| compound | symmetry | case | theory | remark | result |
|---|---|---|---|---|---|
| Na2Rh2NpS6 | C2/m | (20-1) surface, from the bulk band edges | ML-r2SCAN | - | ionisation energy 4.9 eV |
| wurtz-stannite Cu2ZnSiS4 | - | Cu hopping between interstitial positions, ion charge: 1, path: the easiest | ML-r2SCAN on a learned potential's paths | - | migration energy ΔEm 0.2 eV |
| LiV4O10 | Pm | - | ML-r2SCAN+U | - | K0 61 GPa |
| Ba3CoNiP3C3 | P4/mmm | - | ML-r2SCAN+rVV10 | - | K0 73 GPa |
| CoRhSb2 | Pmma | - | ML-r2SCAN | - | shear modulus 62 GPa |
| Ga3Sn | Immm | - | ML-r2SCAN | - | estimated band gap 0.0 eV |
| Mg3V2S8 | Pbam | - | ML-r2SCAN | - | me* 2.5 m₀ |
| Pd solute in Co at 550 K | - | - | ML-r2SCAN | - | free energy change per solute atom on segregation from the bulk to grain boundaries -0.3 eV |
| Sr6Am3In2BiO18 | P-1 | - | ML-HSE06 | - | high-frequency dielectric constant ε∞ 4.7 |
| Zn2SbO2F5 | Pnna | - | ML-r2SCAN | - | me* 0.5 m₀ |
| glassy Sn-In-Zn-O (cation ratio Sn:In:Zn = 69:16:15) | - | - | ML-r2SCAN+rVV10 | a learned potential made the glass | mass density (ρ) 6.5 g/cc |
| glassy Ge–Si–Te (43 at.% Ge, 17 at.% Si and 40 at.% Te) | - | - | ML-HSE06 | a learned potential made the glass | estimated electronic band gap ignoring tail states 1.4 eV |
| CrAsSe | P213 | (201) facet, from the bulk band edges | ML-r2SCAN | - | ionisation energy 5.4 eV |
| LaRh2 on Si(111), with segregated P | - | - | ML-r2SCAN with HSE06 band edges | this method failed a lab check | Schottky barrier Φn 0.5 eV |
| β-In0.5Al1.5O3/β-Ga1.25Al0.75O3 interface grown on β-Ga2O3(−201) | - | - | an ML model of a dielectric-dependent hybrid+SOC | this method failed a lab check | ΔEc (β-Al0.75Ga1.25O3 relative to β-Al1.5In0.5O3) -0.4 eV |
| Nb3Mo2C | P4/nmm | - | ML-r2SCAN | - | K0 239 GPa |
| MgCdO2 | R-3m | - | ML-HSE06 | - | high-frequency dielectric constant ε∞ 4.0 |
| Zn2RhF8 | P-1 | temperature: 300 | ML-r2SCAN | - | directionally averaged lattice thermal conductivity κl at 300 K for a monoisotopic composition (Peierls–Boltzmann equation, r2SCAN) 2.9 W/m·K |
| C11Br8Ge2 | P-1 | - | ML-r2SCAN+rVV10 | - | hole effective mass 1.9 m₀ |
| a-SiO2/a-HfO2 heterostructure with a ternary oxide interlayer of 50 cation% P and 50 cation% Zr at a cation sheet density of 10.9×10¹⁴ cm⁻² | - | - | ML-r2SCAN | a learned potential made the glass; this method failed a lab check; the HfO2 is largely crystalline | Vt shift -0.29 V |
| CsPbIBr2 | P4/mbm | - | ML-r2SCAN+rVV10 | - | me* 0.25 m₀ |
| NaSb | P1 | H_i, defect formation energy minimized over growth conditions | ML-r2SCAN with HSE06 band edges | further charges may be stable | formation energy (EF = Eg/2) 1.3 eV |
| Ga6Co9Ni2Rh3 | P21/m | (10-2) facet | ML-RPBE | - | CO adsorption energy (RPBE) -1.7 eV |
| ScSi4B18C | C2/m | - | ML-r2SCAN | - | formation energy -0.1 eV atom⁻¹ |
| Co4FeRu3 | C2/c | - | ML-r2SCAN | - | formation energy 0.2 eV atom⁻¹ |
| Ca2YS3 | Immm | (010) facet | ML-r2SCAN | - | surface formation energy 0.6 J/m^2 |
| Sr2MgTi3O9 | P4/mmm | - | ML-HSE06 | - | estimated band gap 3.3 eV |
| AlFe9B3As | R-3m | (01-15) facet | ML-r2SCAN | - | surface formation energy 2.0 J/m^2 |
| Hf5RuRh4 | P4/mmm | - | ML-r2SCAN | - | shear modulus 45 GPa |
| Mg4V3O7 | R-3 | - | ML-HSE06 | - | formation energy -2.6 eV atom⁻¹ |
| ZnGa17N18 | Cm | - | ML-PBEsol | - | formation energy -0.5 eV atom⁻¹ |
| HfSeS | P-6m2 | Se_Hf | ML-HSE06 | further charges may be stable | trap level Et − Ev (+/0) 0.2 eV |